compound  space group  method  intensity of the strongest IR band [km/mol]
Na₃YV₂O₈  C2/m, #12  ML-r²SCAN  2857
Ge₄SiSe₆  Cc, #9  ML-r²SCAN+rVV10 and r²SCAN  508
IrAsP  P2₁/c, #14  ML-r²SCAN  310
Cs2Rb4ScBe3Bi5  P-1  ML-r²SCAN+rVV10 and r²SCAN  696
HfTi2O6  C2/m  ML-r²SCAN  3352
Na₃LiRh₄O₈  Fd3̄m, #227  ML-r²SCAN  3259
MoO(SeO3)  P21/c  ML-r²SCAN+U and HSE06  1580
NaSr₃Be₃(BO₃)₃F₄  R3m, #160  ML-r²SCAN  4151
Ca₂GeTe₃  Immm, #71  ML-r²SCAN+rVV10 and r²SCAN  694
MgCN₃H₆Br₃  C2/c, #15  ML-r²SCAN+rVV10 and r²SCAN  1334
SrMgSe₂  R3̄m, #166  ML-r²SCAN  690
TiW₂O₈  P3̄m1, #164  ML-r²SCAN+rVV10 and r²SCAN  10023
CaO₂ (calcium peroxide)  I4/mmm, #139  ML-r²SCAN  609
Na3FeV2O8  P21/c  ML-r²SCAN  2341
Al₃CrO₆  Pc, #7  ML-r²SCAN and HSE06  1228
LaSbS₂Br₂  R3, #146  ML-r²SCAN+rVV10 and r²SCAN  734
W₂SiO₄  Fd3̄m, #227  ML-r²SCAN+U and HSE06  3973
LaAgTeS  P2₁/c, #14  ML-r²SCAN+rVV10 and r²SCAN  305
C₄H₈Br₂GeO₂  C2/c, #15  ML-r²SCAN+rVV10 and r²SCAN  360
SrTi(AsO₄)₂  C2/c, #15  ML-r²SCAN  2093
NaBaAs  P6̄m2, #187  ML-r²SCAN+rVV10 and r²SCAN  296
C₁₂H₁₄Cl₂N₂O₈  P1̄, #2  ML-r²SCAN  1716
SiTeW3Se13  C2221  ML-r²SCAN+rVV10 and r²SCAN  345
Ba₂Sc₂V₈Ge₂O₂₅  C2/m, #12  ML-r²SCAN+U and HSE06  3907